Estimates, from a fitted model

For each compound: ML-estimated melting temperature [kelvins]; ML-estimated coefficient of thermal conductivity [W m⁻¹ K⁻¹]; ML-estimated bulk modulus [GPa]; ML-estimated formation enthalpy [eV atom⁻¹]; ML-estimated atomic volume [Å³]
Zr5Br3 = 1700 2.73 50 -1.05 23.8
Sn3Pt5 = 1500 16.8 168 -0.56 18.23
CaRe2 = 2200 19.0 175 0.04 18.72
CdAgBr3 = 660 0.449 24.0 -0.85 27.1
Pb3Yb4O9 = 1900 2.73 90 -2.76 15.49
YbBe3 = 1600 30.6 85 -0.09 13.21
NbSn3F11 = 570 0.81 20.8 -2.68 16.25
Cu2Al0.09Ge0.91Se3 = 990 1.54 51 -0.33 21.7
PdGa2 = 980 54 112 -0.51 16.74
Rb9FeTe6 = 970 0.77 15.5 -1.04 43.7
Hf0.84Sc0.16O1.9174 = 2500 2.91 192 -3.85 11.56
Si4Pt5 = 1400 10.7 204 -0.65 14.84
Sm4SiH4 = 1500 5.8 66 -0.73 17.62
EuY4O7 = 2500 4.23 138 -3.87 15.01
Hf26Ga9Os8 = 2100 8.9 152 -0.55 19.01
Cs3NdF6 = 1200 0.87 27.8 -3.49 24.2